Surrogate-model predictions

According to ML-predicted r²SCAN+rVV10, Fd-3m Fe3O4(100) on R-3m LaCuO2(01-12) (remark: this method failed a lab check: work of separation) has a W_sep of 1.44 J/m^2. At the ML-predicted r²SCAN+rVV10 level, copper (100) on top of calcium hydride bromide (001) (remark: this method failed a lab check: work of separation) shows a W_sep of 0.34 J/m^2. At the ML-predicted r²SCAN+rVV10 level, HfIr₃ (111) on top of indium(I) iodide (010) (remark: this method failed a lab check: work of separation) shows a W_sep of 1.71 J/m^2. According to ML-predicted r²SCAN+rVV10, tantalum nitride (101̄1) [P6̄2m] on top of niobium-tin (100) has a W_sep of 3.59 J/m^2. According to ML-predicted r²SCAN+rVV10, Pmmn RuB2(100) on P-3m1 NiTe2(0001) has a W_sep of 1.57 J/m^2. According to ML-predicted r²SCAN+rVV10, antimony (0001) on top of nickel (111) has a W_sep of 1.86 J/m^2. At the ML-predicted r²SCAN+rVV10 level, calcium (111)/lanthanum gallate (120) (orthorhombic perovskite structure) (remark: this method failed a lab check: a work of adhesion's change between two substrates) shows a W_sep of 2.08 J/m^2. At the ML-predicted r²SCAN+rVV10 level, calcium dialuminate (110) on top of rhombohedral indium monoselenide (0001) shows a W_sep of 0.44 J/m^2. At the ML-predicted r²SCAN+rVV10 level, palladium monotelluride (101̄0) on top of rhenium (101̄0) shows a W_sep of 2.8 J/m^2. At the ML-predicted r²SCAN+rVV10 level, hafnium monosilicide (110) on top of indium (001) shows a W_sep of 1.65 J/m^2. At the ML-predicted r²SCAN+rVV10 level, Zr₂Ni (101) on top of Sm₂O₂Te (101) (remark: this method failed a lab check: work of separation) shows a W_sep of 2 J/m^2. According to ML-predicted r²SCAN+rVV10, cobalt distannide (110) on top of AlO₂H (100) (remark: this method failed a lab check: work of separation) has a W_sep of 0.45 J/m^2.